{"compound": "alpha-dibismuth trimolybdenum dodecaoxide", "method": "ML-r2SCAN+rVV10", "cohesive energy per atom [eV/atom]": 5.30}
{"compound": "triclinic Rb4Li4SnGeS8", "space_group": "P-1, triclinic", "method": "ML-DFT-r2SCAN", "lattice vibrational free energy at 100 K [meV/atom]": 31.1}
{"compound": "orthorhombic Ca5V3Sb3As (221) surface", "space_group": "Cmmm, orthorhombic", "method": "ML-r2SCAN+rVV10", "mean tensile surface stress (τ_11 + τ_22)/2 [N/m]": 0.41}
{"compound": "hexagonal Zr2TbCo6", "space_group": "P6/mmm, hexagonal", "method": "ML-DFT-r2SCAN", "ε″ (interband, 0.5 eV)": 44.2}
{"compound": "monoclinic Y8IrIn2", "space_group": "C2/m, monoclinic", "method": "ML-DFT-r2SCAN", "electrical resistivity times electron mean free path (ρ·λ) for transport along the best axis [×10⁻¹⁶ Ω m²]": 28.8}
{"compound": "Er3Ni6Si2", "space_group": "Im-3m", "method": "ML-DFT-r2SCAN", "real part ε_1 of the complex permittivity for 633 nm light": -10.2}
{"compound": "triclinic Li4HgZnSn2S8", "space_group": "P-1, triclinic", "method": "ML-r2SCAN + spin-orbit coupling", "magnitude of the conduction-band spin splitting [meV]": 0.0}
{"compound": "cubic Co2MnSi(111) on zircon-type HfSiO4(110), lattice match 2", "method": "ML-r2SCAN+rVV10", "dipole-induced potential shift at the interface [eV]": -0.42}